Estimated by a model fitted to DFT

Formula	Case	Theory	Remark	Energy of the +2/0 transition above the valence band top [eV]
polar orthorhombic HfO2	P_Hf-Cu_i complex	ML-estimated HSE06	shallow levels aren't counted	3.86